Within ML-r²SCAN, a (331)-oriented cubic Sc5As4Se surface (F-43m) is found to have a surface energy σ of 0.9 J/m^2.
a (100)-oriented tetragonal BeAc2BaS5 surface (I4/mcm) was studied in ML-r²SCAN+rVV10, where its surface energy σ equals 0.8 J/m^2.
Within ML-r²SCAN, a (211)-oriented tetragonal La4InO6 surface (P4/mmm) is found to have a surface energy σ of 0.7 J/m^2.
Within ML-r²SCAN+rVV10, a (01-18)-oriented rhombohedral InCdSbS surface (R3m) is found to have a surface energy σ of 0.5 J/m^2.
Within ML-r²SCAN+rVV10, the (001) surface of Si2S (Pmmn) is found to have a surface energy σ of 0.1 J/m^2.
Within ML-r²SCAN+rVV10, a (10-13)-oriented hexagonal VMg3S4 surface (P63/mmc) is found to have a surface energy σ of 1.2 J/m^2.
Within ML-r²SCAN+rVV10, a (01-1)-oriented triclinic Ru3O2F5 surface (P1) is found to have a surface energy σ of 0.9 J/m^2.
a (100)-oriented orthorhombic HgCaSr surface (Pnma) was studied in ML-PBEsol, where its surface energy σ equals 0.6 J/m^2.
Within ML-r²SCAN, a (001)-oriented tetragonal BiTh2 surface (I4/mmm) is found to have a surface energy σ of 0.9 J/m^2.
Within ML-r²SCAN, a (001)-oriented orthorhombic Fe4Ho3Ge4 surface (Immm) is found to have a surface energy σ of 1.6 J/m^2.
Within ML-r²SCAN, a (0001)-oriented trigonal SnBa3Ge2P6O24 surface (P31m) is found to have a surface energy σ of 0.9 J/m^2.
a (101)-oriented monoclinic Zr4C2O surface (C2/m) was studied in ML-r²SCAN, where its surface energy σ equals 1.8 J/m^2.
Within ML-r²SCAN, a (001)-oriented tetragonal Th5Ga16La8Sr3O48 surface (I-42m) is found to have a surface energy σ of 1.1 J/m^2.
a (12-32)-oriented rhombohedral Ga6Si5 surface (R-3c) was studied in ML-r²SCAN, where its surface energy σ equals 1.0 J/m^2.
Within ML-r²SCAN+rVV10, a (102)-oriented tetragonal AlGaLi2Te4 surface (I-4) is found to have a surface energy σ of 0.5 J/m^2.
Within ML-r²SCAN, the (211) surface of Sc2RuB2 (P4/mnc) is found to have a surface energy σ of 2.1 J/m^2.
a (110)-oriented monoclinic In32PdAs7P24 surface (Cm) was studied in ML-r²SCAN+rVV10, where its surface energy σ equals 0.8 J/m^2.
a (10-12)-oriented hexagonal Fe3CrSc2 surface (P63/mmc) was studied in ML-r²SCAN, where its surface energy σ equals 2.0 J/m^2.
Within ML-r²SCAN+rVV10, a (100)-oriented cubic AuK surface (Fm-3m) is found to have a surface energy σ of 0.2 J/m^2.
The (010) surface of CsCl3 (Pnma) was studied in ML-r²SCAN+rVV10, where its surface energy σ equals 0.2 J/m^2.
a (10-11)-oriented hexagonal Au5Cu5GdAc surface (P6/mmm) was studied in ML-r²SCAN, where its surface energy σ equals 1.2 J/m^2.
Within ML-r²SCAN, a (10-16)-oriented hexagonal CrGaC2 surface (P63/mmc) is found to have a surface energy σ of 1.3 J/m^2.
Within ML-r²SCAN, a (01-1)-oriented triclinic GaCu3La2 surface (P1) is found to have a surface energy σ of 1.0 J/m^2.
Within ML-r²SCAN, a (121)-oriented orthorhombic AlMnZr surface (Imma) is found to have a surface energy σ of 1.8 J/m^2.
The (01-1) surface of Sc11V4O25 (P1) was studied in ML-r²SCAN+U, where its surface energy σ equals 1.1 J/m^2.
a (10-1)-oriented monoclinic SnPbLi2Br2Cl4 surface (P21/m) was studied in ML-r²SCAN+rVV10, where its surface energy σ equals 0.2 J/m^2.
The (101) surface of Li2PbSiSe4 (I-42m) was studied in ML-r²SCAN+rVV10, where its surface energy σ equals 0.4 J/m^2.
Within ML-r²SCAN, the (011) surface of BiSc5Se4 (Immm) is found to have a surface energy σ of 0.6 J/m^2.
The (101) surface of Y5SbSe4 (C2/m) was studied in ML-r²SCAN, where its surface energy σ equals 0.5 J/m^2.
a (211)-oriented orthorhombic Pd2HoGe surface (Pnma) was studied in ML-r²SCAN, where its surface energy σ equals 1.4 J/m^2.
Within ML-r²SCAN+rVV10, the (10-1) surface of Tl2Sn3Se6 (C2/m) is found to have a surface energy σ of 0.3 J/m^2.
a (112)-oriented orthorhombic VK3OS3 surface (Cmc21) was studied in ML-r²SCAN, where its surface energy σ equals 0.2 J/m^2.